# Predictions of a model fitted to DFT for known or invented materials (not simulated directly)

When InVO3 (Pbcm) is calculated with ML-r2SCAN+U+rVV10, the estimated least direct gap slope with log volume is 1.11 eV.

We ran ML-r2SCAN on Si8C7ONH (P3m1) and found that its estimated least direct gap slope with log volume is -1.07 eV.

We ran ML-r2SCAN on Na7Cr3RuF29 (P31m) and found that its estimated least direct gap slope with log volume is 0.16 eV.

When CaGaTaO5 (C2/c) is calculated with ML-r2SCAN, the estimated least direct gap slope with log volume is -2.10 eV.

We ran ML-r2SCAN on RaInAsO (P63mc) and found that its estimated least direct gap slope with log volume is -3.77 eV.

When K2WO2S2 (C2/c) is calculated with ML-r2SCAN+rVV10, the estimated least direct gap slope with log volume is 1.46 eV.

We ran ML-r2SCAN on Li8HfO6 (R-3) and found that its estimated least direct gap slope with log volume is -2.54 eV.

When YZnO3F (P21/c) is calculated with ML-r2SCAN+U, the estimated least direct gap slope with log volume is -2.76 eV.

We ran ML-r2SCAN on Ag3Sc3HfSe8 (Pmmm) and found that its estimated least direct gap slope with log volume is 2.14 eV.

We ran ML-r2SCAN on LaK2InO4 (P-3m1) and found that its estimated least direct gap slope with log volume is -5.20 eV.

We ran ML-r2SCAN+U+rVV10 on CoCl3 (R-3) and found that its estimated least direct gap slope with log volume is 0.65 eV.

We ran ML-r2SCAN+U on RbTl2MoF6 (Fm-3m) and found that its estimated least direct gap slope with log volume is -0.55 eV.

When KSr3Gd(PO4)3F (P-3) is calculated with ML-r2SCAN, the estimated least direct gap slope with log volume is -4.24 eV.

When SbInSeS2 (P21/m) is calculated with ML-r2SCAN+rVV10, the estimated least direct gap slope with log volume is 2.31 eV.

When SrLaF5 (P4/mmm) is calculated with ML-r2SCAN, the estimated least direct gap slope with log volume is -3.78 eV.

When Sr3Al2SnO8 (P-3m1) is calculated with ML-r2SCAN, the estimated least direct gap slope with log volume is -7.83 eV.

When Ga4SnTe7 (Pmn21) is calculated with ML-r2SCAN+rVV10, the estimated least direct gap slope with log volume is 1.85 eV.

When Ga6Sn5 (R-3c) is calculated with ML-r2SCAN, the estimated least direct gap slope with log volume is -1.03 eV.

When RbMgF3 (Pm-3m) is calculated with ML-r2SCAN, the estimated least direct gap slope with log volume is -8.62 eV.

When SrAl2TiO6 (C2/c) is calculated with ML-r2SCAN, the estimated least direct gap slope with log volume is -1.84 eV.

When MgNdAlO4 (R3m) is calculated with ML-r2SCAN (remark: 4f levels left out), the estimated least direct gap slope with log volume is -1.16 eV.

When SnTa2O6 (P4/nmm) is calculated with ML-r2SCAN, the estimated least direct gap slope with log volume is 4.41 eV.

When Ag2CoPdF6 (P-1) is calculated with ML-r2SCAN+U, the estimated least direct gap slope with log volume is 0.77 eV.

We ran ML-r2SCAN on Sn3Ge5MoO15 (C2/m) and found that its estimated least direct gap slope with log volume is 1.37 eV.

We ran ML-r2SCAN on Ca2InAlO5 (Cmc21) and found that its estimated least direct gap slope with log volume is -4.84 eV.

When TiHTeI (R3m) is calculated with ML-r2SCAN+rVV10, the estimated least direct gap slope with log volume is 0.19 eV.

When SrWF6 (R-3) is calculated with ML-r2SCAN+U, the estimated least direct gap slope with log volume is -0.20 eV.

When Rb2PbPaSe4 (P2/m) is calculated with ML-r2SCAN+rVV10, the estimated least direct gap slope with log volume is 0.43 eV.

We ran ML-r2SCAN on Gd2Ti4O11 (C2/c) and found that its estimated least direct gap slope with log volume is -1.34 eV.

We ran ML-r2SCAN+U+rVV10 on WOI3 (P42/mnm) and found that its estimated least direct gap slope with log volume is 0.31 eV.

When Mg2YAlTe5 (Cmc21) is calculated with ML-r2SCAN+rVV10, the estimated least direct gap slope with log volume is 1.52 eV.